Machine-learning estimates, not calculations

According to estimated r2SCAN+rVV10, Pm-3m VTc(111) on I4/mcm Cr5B3(112) has an interfacial work of separation of 5.28 J m⁻².

According to estimated r2SCAN+rVV10, P21/c Ca3WO6(001) on I-42m Cu2CdSnS4(001) has an interfacial work of separation of 1.07 J m⁻².

According to estimated r2SCAN+rVV10, Co2Si(001) [Pnma] deposited on MnS(100) [Fm-3m] (remark: this method failed a lab check: work of separation) has an interfacial work of separation of 1.63 J m⁻².

According to estimated r2SCAN+rVV10, Mo3Ga(110) [Pm-3n] deposited on GeTe(11-20) [R3m] (remark: this method failed a lab check: work of separation) has an interfacial work of separation of 3.08 J m⁻².

According to estimated r2SCAN+rVV10, ZrN(100) [Fm-3m] deposited on Nb3Al2C(100) [P4132] has an interfacial work of separation of 3.22 J m⁻².

At the estimated r2SCAN+rVV10 level, TaN(100) [Fm-3m] deposited on Zr2Si(211) [I4/mcm] shows an interfacial work of separation of 2.92 J m⁻².

According to estimated r2SCAN+rVV10, Ta2C(01-11) [P-3m1] deposited on Cu(111) [Fm-3m] has an interfacial work of separation of 3.4 J m⁻².

At the estimated r2SCAN+rVV10 level, FeSi(100) [P213] deposited on ZnTe(100) [F-43m] shows an interfacial work of separation of 1.67 J m⁻².

According to estimated r2SCAN+rVV10, Pd4S(110) [P-421c] deposited on Ru5Si3(010) [Pbam] has an interfacial work of separation of 3.68 J m⁻².

At the estimated r2SCAN+rVV10 level, MoGe2(001) [Pnma] deposited on Co2FeSi(110) [Fm-3m] shows an interfacial work of separation of 3.69 J m⁻².

According to estimated r2SCAN+rVV10, Nb5Se4(100) [I4/m] deposited on ScPt3(110) [Pm-3m] has an interfacial work of separation of 1.81 J m⁻².

According to estimated r2SCAN+rVV10, a Sr(111)/SiC(110) (zinc blende type) stack (remark: this method failed its lab check) has an interfacial work of separation of 2.01 J m⁻².

According to estimated r2SCAN+rVV10, Fm-3m Al(100) on I-42d CuGaS2(110) (remark: this method failed a lab check: work of separation) has an interfacial work of separation of 0.91 J m⁻².

According to estimated r2SCAN+rVV10, Re(0001) [P63/mmc] deposited on Pt3Ge(211) [I4/mcm] has an interfacial work of separation of 4.34 J m⁻².

According to estimated r2SCAN+rVV10, Pt2Ge3(001) [Pnma] deposited on Nb3S4(11-20) [P63/m] has an interfacial work of separation of 1.45 J m⁻².

According to estimated r2SCAN+rVV10, LiPd(10-11) [P-6m2] deposited on TeO3(01-12) [R-3c] (remark: this method failed a lab check: work of separation) has an interfacial work of separation of 4.04 J m⁻².

At the estimated r2SCAN+rVV10 level, ScPt(110) [Pm-3m] deposited on CsPbCl3(110) [Pm-3m] (remark: this method failed a lab check: work of separation) shows an interfacial work of separation of 1.07 J m⁻².

According to estimated r2SCAN+rVV10, W(110) [Im-3m] deposited on CuBSe2(101) [I-42d] (remark: this method failed a lab check: work of separation) has an interfacial work of separation of 2.64 J m⁻².

At the estimated r2SCAN+rVV10 level, PtCoO2(0001) [R-3m] deposited on LaGa2(0001) [P6/mmm] shows an interfacial work of separation of 5.14 J m⁻².

At the estimated r2SCAN+rVV10 level, a Ti(0001)/ζ-Fe2N-type Mo2C(110) stack (remark: this method has passed no lab check, and failed one on pairs that react) shows an interfacial work of separation of 5.16 J m⁻².

According to estimated r2SCAN+rVV10, HfN(100) [Fm-3m] deposited on TbN(100) [Fm-3m] (remark: this method failed a lab check: work of separation) has an interfacial work of separation of 2 J m⁻².

According to estimated r2SCAN+rVV10, I4/mcm Mo2B(001) on R-3m Ba2NF(10-14) (remark: this method failed a lab check: work of separation) has an interfacial work of separation of 1.95 J m⁻².

At the estimated r2SCAN+rVV10 level, InGaZnO4(11-20) [R3m] deposited on CaF2(110) [Fm-3m] shows an interfacial work of separation of 0.93 J m⁻².

According to estimated r2SCAN+rVV10, RbLuO2(0001) [R-3m] deposited on InF3(01-12) [R-3c] has an interfacial work of separation of 0.6 J m⁻².